Formula; Method; Remark; Work per unit area to separate the interface into two free surfaces [J/m²]
TiGa3 (112) (I4/mmm) with a BaNb4O6 (001) (P4/mmm) overlayer; ML-r2SCAN+rVV10; this method failed a lab check; 1.39
Pmmn TaNi3(100) on P63/mmc Ti3AlC2(0001); ML-r2SCAN+rVV10; this method failed a lab check; 4.91
C (100) (Fd-3m) with a SmSF (001) (P4/nmm) overlayer; ML-r2SCAN+rVV10; this method failed a lab check; 1.82
GaSb (110) (F-43m) with a BiPO4 (10-10) (P3_121) overlayer; ML-r2SCAN+rVV10; this method failed a lab check; 0.52
CuGaS2 (110) (I-42d) with a RbF (100) (Fm-3m) overlayer; ML-r2SCAN+rVV10; this method failed a lab check; 0.31
BaMg2P2 (10-11) (P-3m1) with a KMgF3 (110) (Pm-3m) overlayer; ML-r2SCAN+rVV10; this method failed a lab check; 0.52
TiAl3 (112) (I4/mmm) with a Ta (110) (Im-3m) overlayer; ML-r2SCAN+rVV10; this method failed a lab check; 4.22
BaGeO3 (001) (P2_12_12_1) with a Ru5Si3 (110) (Pbam) overlayer; ML-r2SCAN+rVV10; this method failed a lab check; 1.16
F-43m BeSe(100) on F-43m CdSe(110); ML-r2SCAN+rVV10; this method failed a lab check; 0.50
In (101) (I4/mmm) with a ScPd3 (110) (Pm-3m) overlayer; ML-r2SCAN+rVV10; this method failed a lab check; 2.98
Ge (100) (Fd-3m) with a SrSn (111) (Cmcm) overlayer; ML-r2SCAN+rVV10; this method failed a lab check; 1.43
HfN (100) (Fm-3m) with an In (101) (I4/mmm) overlayer; ML-r2SCAN+rVV10; this method failed a lab check; 1.50
4H SiC (10-10) with a Mg (10-10) (P6_3/mmc) overlayer; ML-r2SCAN+rVV10; this method failed a lab check; 2.59
KDyS2 (10-11) (R-3m) with a Sm (0001) (P6_3/mmc) overlayer; ML-r2SCAN+rVV10; this method failed a lab check; 0.90
ThP (100) (Fm-3m) with a Ni3P (110) (I-4) overlayer; ML-r2SCAN+rVV10; this method failed a lab check; 2.30
SrO (100) (Fm-3m) with an InSb (111)A (F-43m) overlayer; ML-r2SCAN+rVV10; this method failed a lab check; 0.63
BP (110) (F-43m) with a ScAl3 (100) (Pm-3m) overlayer; ML-r2SCAN+rVV10; this method failed a lab check; 2.14
LaMg2 (100) (Fd-3m) with a Sr (10-11) (P6_3/mmc) overlayer; ML-r2SCAN+rVV10; this method failed a lab check; 1.18
TaON (100) (P2_1/c) with a ZrSi2 (010) (Cmcm) overlayer; ML-r2SCAN+rVV10; this method failed a lab check; 2.42
BaAg2 (121) (Imma) with a CsH (100) (Fm-3m) overlayer; ML-r2SCAN+rVV10; this method failed a lab check; 0.50
In2Ge2O7 (111) (C2/m) with a BaHI (001) (P4/nmm) overlayer, coincidence cell 2; ML-r2SCAN+rVV10; this method failed a lab check; 0.53
WSe2 (0001) (P6_3/mmc) with a CuAl2 (110) (I4/mcm) overlayer, coincidence cell 2; ML-r2SCAN+rVV10; this method failed a lab check; 0.43
SnSe (010) (Cmcm) with a K2Se3 (010) (Cmc2_1) overlayer; ML-r2SCAN+rVV10; this method failed a lab check; 0.45
SrCaGe (001) (Pnma) with an In4Se3 (010) (Pnnm) overlayer; ML-r2SCAN+rVV10; this method failed a lab check; 1.08